Approximate values from a learned model for materials that may not exist (not first-principles results)

ML-r2SCAN+rVV10 gives amorphous Ti51Ta35Ba14 oxide (remark: a learned potential made the glass) a ΔEf of -3.24 eV atom⁻¹. ML-r2SCAN+rVV10 gives amorphous Te59Y41 oxynitride with 33% N (remark: a learned potential made the glass) a ΔEf of -1.76 eV atom⁻¹. ML-r2SCAN+rVV10 gives glassy Te-Se-Ta (35 at.% Se and 12 at.% Ta, balance Te) (remark: a learned potential made the glass) a ΔEf of -0.15 eV atom⁻¹. ML-r2SCAN+rVV10 predicts that glassy P-Ba-O (cation ratio P:Ba = 95:5) (remark: a learned potential made the glass) has a ΔEf of -2.26 eV atom⁻¹.